Output of a DFT surrogate for known or invented materials.

ML-r2SCAN with HSE06 band edges run on GaInBaF6 in P3m1, Cr_Ga center (remark: further charges may be stable) finished: charge-state transition level (+/0) referenced to the VBM = 1.48 eV
ML-HSE06 hybrid DFT run on Al2Se3 in Cc, Fe on Al's site (remark: further charges may be stable) finished: charge-state transition level (+/0) referenced to the VBM = 0.01 eV
ML-r2SCAN with HSE06 band edges run on SnY2BaSe6 in Ima2, Se_Ba center (remark: further charges may be stable) finished: charge-state transition level (+/0) referenced to the VBM = 0.37 eV
ML-HSE06 hybrid DFT run on CaSO4 (calcium sulphate) in Cmcm, Cl_O center (remark: further charges may be stable) finished: charge-state transition level (+/0) referenced to the VBM = 3.70 eV
ML-HSE06 hybrid DFT run on Sn11GeSe24 in P-3m1, Se vacancy (remark: further charges may be stable) finished: charge-state transition level (+/0) referenced to the VBM = 0.86 eV
ML-r2SCAN with HSE06 band edges run on Mo2O11P2 in Pnma, Nb_Mo center (remark: further charges may be stable) finished: charge-state transition level (+/0) referenced to the VBM = 1.44 eV
ML-r2SCAN with HSE06 band edges run on Be2SrN2 in I4/mcm, O_N center (remark: further charges may be stable) finished: charge-state transition level (+/0) referenced to the VBM = 3.08 eV
ML-r2SCAN with HSE06 band edges run on Tb3ONSe2 in C2/m, V on Tb's site (remark: further charges may be stable; 4f levels left out) finished: charge-state transition level (+/0) referenced to the VBM = 1.69 eV
ML-HSE06 hybrid DFT run on Au2CaO4 in I4_1/a, H_i center (remark: further charges may be stable) finished: charge-state transition level (+/0) referenced to the VBM = 2.39 eV
ML-DD-RSH-CAM run on In2Te2S in I41md, Mg on In's site (remark: further charges may be stable) finished: charge-state transition level (+/0) referenced to the VBM = 0.44 eV
ML-HSE06 hybrid DFT run on olivine-type Ca2SiSe4, Pm_Ca center (remark: further charges may be stable; 4f levels left out) finished: charge-state transition level (+/0) referenced to the VBM = 2.88 eV
ML-r2SCAN with HSE06 band edges run on CuAlSe2 (copper aluminium diselenide) in I-42d, Mg_Cu center (remark: further charges may be stable) finished: charge-state transition level (+/0) referenced to the VBM = 2.24 eV
ML-HSE06 hybrid DFT run on PrSO4Cl in P2_1/c, O_i center (remark: further charges may be stable; 4f levels left out) finished: charge-state transition level (+/0) referenced to the VBM = 1.21 eV
ML-HSE06 hybrid DFT run on SrZr4As6O24 in R-3, vanadium incorporated on the zirconium sublattice (remark: further charges may be stable) finished: charge-state transition level (+/0) referenced to the VBM = 2.23 eV
ML-r2SCAN with HSE06 band edges run on ScN (scandium mononitride) in Fm-3m, N_i center (remark: further charges may be stable) finished: charge-state transition level (+/0) referenced to the VBM = 0.45 eV
ML-HSE06 hybrid DFT run on NaSi6N4 in Cc, V_Si center (remark: further charges may be stable) finished: charge-state transition level (+/0) referenced to the VBM = 0.33 eV
ML-DD-RSH-CAM run on Ga6Ba2O11 in Pnnm, K_Ba center (remark: further charges may be stable) finished: charge-state transition level (+/0) referenced to the VBM = 0.95 eV
ML-r2SCAN with HSE06 band edges run on GaAl2As3 in Cc, As vacancy (remark: further charges may be stable) finished: charge-state transition level (+/0) referenced to the VBM = 0.97 eV
ML-HSE06 hybrid DFT run on In3GdRb3S8 in C2, Sc_S center (remark: further charges may be stable) finished: charge-state transition level (+/0) referenced to the VBM = 1.84 eV
ML-DD-RSH-CAM run on CsAg2NbSe4 in Ama2, orthorhombic, Pr on the Ag site (remark: further charges may be stable; 4f levels left out) finished: charge-state transition level (+/0) referenced to the VBM = 1.89 eV
ML-HSE06 hybrid DFT run on stannite-type SnHgCu2S4, F_S center (remark: further charges may be stable) finished: charge-state transition level (+/0) referenced to the VBM = 0.68 eV
ML-DD-RSH-CAM run on CdTe (cadmium(II) telluride) in F-43m, Y_Cd center (remark: further charges may be stable) finished: charge-state transition level (+/0) referenced to the VBM = 1.95 eV
ML-r2SCAN with HSE06 band edges run on Ag2CdZn3Ga2S8 in P1, Al on Zn's site (remark: further charges may be stable) finished: charge-state transition level (+/0) referenced to the VBM = 2.66 eV
ML-r2SCAN+rVV10 with HSE06 band edges run on GaInCuAgTe4 in I-4, Ge_Ga center (remark: further charges may be stable) finished: charge-state transition level (+/0) referenced to the VBM = 0.69 eV
ML-HSE06 hybrid DFT run on GaScMgO4 in P2/m, H_i center (remark: further charges may be stable) finished: charge-state transition level (+/0) referenced to the VBM = 4.31 eV
ML-HSE06 hybrid DFT run on Y2ZnO4 in Fd-3m, O_i center (remark: further charges may be stable) finished: charge-state transition level (+/0) referenced to the VBM = 0.92 eV
ML-r2SCAN with HSE06 band edges run on Hf2RbN3 in I4/mmm, Hg_Rb center (remark: further charges may be stable) finished: charge-state transition level (+/0) referenced to the VBM = 1.22 eV
ML-r2SCAN with HSE06 band edges run on β-triboron silicide, P_Si center (remark: further charges may be stable) finished: charge-state transition level (+/0) referenced to the VBM = 1.75 eV
ML-r2SCAN+rVV10 with HSE06 band edges run on TaAg3O4 in P-43m, O_i center (remark: further charges may be stable) finished: charge-state transition level (+/0) referenced to the VBM = 0.51 eV
ML-DD-RSH-CAM run on GaTaO4 in P2/c, O vacancy (remark: further charges may be stable) finished: charge-state transition level (+/0) referenced to the VBM = 4.51 eV
ML-HSE06 hybrid DFT run on ZnCuAgSiTe4 in I-4, Gd_Zn center (remark: further charges may be stable; 4f levels left out) finished: charge-state transition level (+/0) referenced to the VBM = 0.94 eV
ML-HSE06 hybrid DFT run on Ga2Sr3O6 in I4/mmm, Sn_Ga center (remark: further charges may be stable) finished: charge-state transition level (+/0) referenced to the VBM = 2.78 eV